Estimates, from a fitted model

For each compound: ML-estimated lattice constant c [nm]; ML-estimated atomic volume [Å³]
tetragonal In0.87Sn0.13 (I4/mmm): 0.62 26.2
rhombohedral EuAl4Si2Au (R-3m): 2.06 19.66
hexagonal Y3Mn10Al2Co3 (P6/mmm): 0.54 15.49
hexagonal Nb0.1V0.9S2 (P6_3/mmc): 1.01 17.67
hexagonal Li6BiSb0.8As0.2 (P6_3/mmc): 1.01 19.24
TlSb2 (P6/mmm): 0.473 29.4
Ca2Hf7Se16 (R-3): 1.53 25.2
hexagonal Li2PCO11 (P6_3): 0.98 13.44